Surrogate-model predictions

- P63mc Ru7B3(0001) on P4/mmm TiAl(101): ML-r2SCAN+rVV10 work of separation 5.36 J/m²
- WB (112)/PtSb (10-11) interface: ML-r2SCAN+rVV10 work of separation 2.65 J/m²
- Bi<sub>2</sub>SiO<sub>5</sub> (100)/AlAs (110) interface: ML-r2SCAN+rVV10 work of separation 2.05 J/m²
- CoPt (100)/Pd<sub>4</sub>S (100) interface: ML-r2SCAN+rVV10 work of separation 3.47 J/m²
- R-3m LaCuO2(01-12) on R-3c LaAlO3(01-12): ML-r2SCAN+rVV10 work of separation 1.06 J/m²
- MoC (11-20)/LaGaO<sub>3</sub> (001) interface: ML-r2SCAN+rVV10 (remark: this method failed a lab check: work of separation) work of separation 1.63 J/m²
- TiN (100)/LiRhO<sub>2</sub> (10-14) interface: ML-r2SCAN+rVV10 (remark: this method failed a lab check: work of separation) work of separation 3.17 J/m²
- Zr<sub>3</sub>Al<sub>3</sub>C<sub>5</sub> (0001)/MgAl<sub>2</sub>C<sub>2</sub> (0001) interface: ML-r2SCAN+rVV10 (remark: this method failed a lab check: work of separation) work of separation 3.25 J/m²
- SnTe (100)/BaSe<sub>3</sub> (001) interface: ML-r2SCAN+rVV10 work of separation 0.34 J/m²
- Th (111)/BaB<sub>2</sub>Se<sub>6</sub> (001) interface: ML-r2SCAN+rVV10 (remark: this method failed a lab check: work of separation) work of separation 2.6 J/m²
- ZrRh<sub>3</sub> (100)/SrPd<sub>2</sub> (100) interface: ML-r2SCAN+rVV10 work of separation 3.24 J/m²
- P213 PtAl(111) on P213 RhSi(111): ML-r2SCAN+rVV10 work of separation 4.34 J/m²